ML estimates for materials that may not exist (not first-principles results):

## scandium tungsten fluoride (ScWF6) (R-3)
ML-HSE06 results
electronic permittivity: 2.4

## amorphous La56Ga44 oxide
ML-r2SCAN with HSE06's shift results
remark: a learned potential made the glass; this method failed a lab check
predicted Tauc gap: 4.7 eV

## amorphous Zn27.9Ti8.2W4.9O59
ML-r2SCAN+rVV10 results
remark: a learned potential made the glass
Young's modulus: 85 GPa

## Al4SiO4 (Pnma), (001) surface
ML-r2SCAN+rVV10 results
surface energy: 1.1 J/m²

## strontium nickel ruthenium boride (SrNiRuB2) (I-4m2), (100)-oriented surface
ML-r2SCAN results
adsorption energy of N by r2SCAN: -1.2 eV

## TbCu4In intermetallic (F-43m), (110)-oriented surface
an ML model of the study of adsorption in HSE06+D4 (starting from r2SCAN's structures) results
adsorption energy of H by HSE06+D4: -0.8 eV

## LaxY1−xScO3 (x = 0.5)/CaxPb1−xSnO3 (x = 0.5), coherently strained to (001)-oriented BaSnO3
an ML model of a dielectric-dependent hybrid+SOC results
remark: this method failed a lab check
electron barrier from the first layer into the second: -2.4 eV

## HfFeInH (P4/nmm), (112) surface
ML-PBEsol results
work function: 4.1 eV

## amorphous FeZrB (atomic ratio Fe:Zr:B = 81:8:11)
ML-r2SCAN results
remark: a learned potential made the glass
density: 7.4 g/cm³

## AgHg2AlS4 (I-42m), interstitial H
an ML model of the study of a defect (r2SCAN, against HSE06's band edges) results
remark: further charges may be stable
defect's formation energy in mid-gap, under the growth that favours it: 0.6 eV

## Nd2SiS (Cmcm)
ML-r2SCAN+rVV10 results
remark: 4f levels left out
predicted band gap: 0.0 eV

## CaY2Ni4AgGe3 (Cmmm)
ML-r2SCAN results
plasma frequency: 3.8 eV

## KCl (110)/MgO (100) heterojunction
ML-r2SCAN+rVV10 with HSE06 band edges results
valence offset (film less substrate): -1.2 eV

## NaGeCl4 (R3m)
ML-r2SCAN+rVV10 results
hole mass: 4 m_e

## α-magnesium arsenide, Mg_i, in the growth environment that most promotes this defect
ML-r2SCAN with HSE06 band edges results
remark: further charges may be stable
formation energy with Fermi level in mid gap: -0.3 eV

## Cd0.5Mg0.5S0.6875Te0.3125/MgSe1−xTex (x = 0.3125), coherently strained to (001)-oriented InP
ML-HSE06+SOC results
remark: this method failed a lab check
electron barrier from the first layer into the second: 0.7 eV